Estimates, from a fitted model

Columns: ML-estimated Debye temperature [K]; ML-estimated energy of formation [eV atom⁻¹]; ML-estimated modulus of elasticity [GPa]
Y5SiGe2 = 329 -0.91 130
MgHfP2 (Pna2_1) = 387 -1.10 142
HoSi2B4Ir = 536 -0.58 294
SnCl4 = 135 -1.07 11.8
CsTa0.92S6Br0.08 = 176 -0.86 25.1
K2LiP2 = 298 -0.62 36.2
Ti3Si = 436 -0.52 185
K2CuH4 = 265 -0.18 23.0
LuPdIn0.4Bi0.6 = 190 -0.82 101
Li2CoV2PdGe2 = 369 -0.41 146
Pt2AlC2 = 275 -0.02 152
Sr4Cr3O10 = 472 -2.73 179
Mo5Si0.5P2.5 = 445 -0.50 294
Cr2Rh15Se15 = 272 -0.39 124
LaNi2AsGe = 326 -0.82 135
Li2ScC = 529 -0.37 85
Nb3CuN = 371 -0.53 257
K3SbS3 (R3m) = 195 -1.14 22.6
TbTe0.47Ge1.53 = 272 -0.91 104
ScPd5 = 305 -0.50 166
NaGaSi (P4/nmm) = 306 -0.16 53
Fe2NC = 533 -0.04 248
BeZrMn2Sb2 = 331 -0.43 140
Sr2CuW0.33Te0.67O6 = 398 -2.27 148